Zn2HfTe3 [C2/m, #12] / ML-r2SCAN+rVV10 shifted to the HSE06 gap / direct absorption edge (α = 10 μm⁻¹) 1.6 eV
Mn12H19Cl3O4 [Pc, #7] / ML-r2SCAN+rVV10 shifted to the HSE06 gap / direct absorption edge (α = 10 μm⁻¹) 3.1 eV
Ba2SiAs2 [P21/c, #14] / ML-r2SCAN shifted to the HSE06 gap / direct absorption edge (α = 10 μm⁻¹) 1.6 eV
Cs3AcU2O9 [P-3m1, #164] / ML-r2SCAN shifted to the HSE06 gap / direct absorption edge (α = 10 μm⁻¹) 4.5 eV
Ba3Cr4GaBr8Cl3F [P-1, #2] / ML-r2SCAN+U shifted to the HSE06 gap / direct absorption edge (α = 10 μm⁻¹) 3.2 eV
BeFI [Cmc21, #36] / ML-r2SCAN+rVV10 shifted to the HSE06 gap / direct absorption edge (α = 10 μm⁻¹) 6.2 eV
RbY2CuS4 [Cmcm] / ML-r2SCAN shifted to the HSE06 gap / direct absorption edge (α = 10 μm⁻¹) 3.5 eV
SrGe7P12 [R-3, #148] / ML-r2SCAN shifted to the HSE06 gap / direct absorption edge (α = 10 μm⁻¹) 2.3 eV
ZnIn2Cl4 [P21, #4] / ML-r2SCAN+rVV10 shifted to the HSE06 gap / direct absorption edge (α = 10 μm⁻¹) 3.8 eV
SrZrSn3O9 [P-6c2, #188] / ML-r2SCAN shifted to the HSE06 gap / direct absorption edge (α = 10 μm⁻¹) 5.6 eV
C16H8Ag2Cl6N2O4 [C2/c] / ML-r2SCAN+rVV10 shifted to the HSE06 gap / direct absorption edge (α = 10 μm⁻¹) 2.6 eV
N6H13FO5 [P-1, #2] / ML-r2SCAN+rVV10 shifted to the HSE06 gap / direct absorption edge (α = 10 μm⁻¹) 7.0 eV
BaMn2(P2O7)2 [P1, #1] / ML-r2SCAN+U shifted to the HSE06 gap / direct absorption edge (α = 10 μm⁻¹) 4.1 eV
KScZnIn2Po6 [P21/c, #14] / ML-r2SCAN+rVV10 shifted to the HSE06 gap / direct absorption edge (α = 10 μm⁻¹) 1.9 eV
LiCuIn2Te4 [I-42m, #121] / ML-r2SCAN+rVV10 shifted to the HSE06 gap / direct absorption edge (α = 10 μm⁻¹) 2.2 eV
CsK2F3 [Immm] / ML-r2SCAN shifted to the HSE06 gap / direct absorption edge (α = 10 μm⁻¹) 8.7 eV
SrBiEuVO6 [R3, #146] / ML-r2SCAN+U shifted to the HSE06 gap / direct absorption edge (α = 10 μm⁻¹) 1.4 eV
AlCrO4F [C2/c, #15] / ML-r2SCAN+rVV10 shifted to the HSE06 gap / direct absorption edge (α = 10 μm⁻¹) 4.1 eV
Ba3BeZr6Cl18 [R-3c, #167] / ML-r2SCAN+rVV10 shifted to the HSE06 gap / direct absorption edge (α = 10 μm⁻¹) 2.1 eV
RbAg2ScCl6 [R3, #146] / ML-r2SCAN+rVV10 shifted to the HSE06 gap / direct absorption edge (α = 10 μm⁻¹) 4.5 eV
FrAgTeSe3 [P21/m, #11] / ML-r2SCAN+rVV10 shifted to the HSE06 gap / direct absorption edge (α = 10 μm⁻¹) 2.1 eV
Ba5Ca8Mn4O21 [I4/m, #87] / ML-r2SCAN+U shifted to the HSE06 gap / direct absorption edge (α = 10 μm⁻¹) 3.9 eV
C22H24N6O12Mg2 [P-1, #2] / ML-r2SCAN+rVV10 shifted to the HSE06 gap / direct absorption edge (α = 10 μm⁻¹) 4.4 eV
AgCuMgF6 [C2/c] / ML-r2SCAN+U shifted to the HSE06 gap / direct absorption edge (α = 10 μm⁻¹) 2.1 eV
TlInO(PO4) [P212121, #19] / ML-r2SCAN+U shifted to the HSE06 gap / direct absorption edge (α = 10 μm⁻¹) 3.8 eV
YCuZrS4 [Imma, #74] / ML-r2SCAN shifted to the HSE06 gap / direct absorption edge (α = 10 μm⁻¹) 2.2 eV
AuN15 [P-1, #2] / ML-r2SCAN+rVV10 shifted to the HSE06 gap / direct absorption edge (α = 10 μm⁻¹) 3.0 eV
RaEuBr4 [C2/c, #15] / ML-r2SCAN+rVV10 shifted to the HSE06 gap / direct absorption edge (α = 10 μm⁻¹) 5.0 eV
Cs2TaSBr5 [I4mm, #107] / ML-r2SCAN+rVV10 shifted to the HSE06 gap / direct absorption edge (α = 10 μm⁻¹) 3.5 eV
ScP3S6 [P21/m, #11] / ML-r2SCAN+rVV10 shifted to the HSE06 gap / direct absorption edge (α = 10 μm⁻¹) 2.4 eV
Rb2CeI4Cl2 [C2/m, #12] / ML-r2SCAN+rVV10 shifted to the HSE06 gap / direct absorption edge (α = 10 μm⁻¹) 2.4 eV
Rb3RuCl6 [C2/m, #12] / ML-r2SCAN+rVV10 shifted to the HSE06 gap / direct absorption edge (α = 10 μm⁻¹) 4.1 eV